Estimates, from a fitted model

# ML-estimated band gap [eV]; ML-estimated thermal conductivity [W/(m K)]; ML-estimated formation enthalpy [eV/atom]
TlNb0.03Ta0.97S3 = 0.76, 0.85, -0.9
LaAsS4 = 2.58, 1.56, -1.1
I-42m CsNa1.4K0.6PS4 = 3.62, 0.73, -1.2
RbEuSi0.2Ge0.8S4 = 1.77, 1.17, -1.4
GdTl2P2S7 = 2.70, 0.65, -0.9
Mn1.4CrPb0.6O4 = 1.44, 2.23, -2.0
BiOBr0.27I0.73 = 1.77, 0.88, -1.0
YMgSbO = 1.49, 3.25, -2.1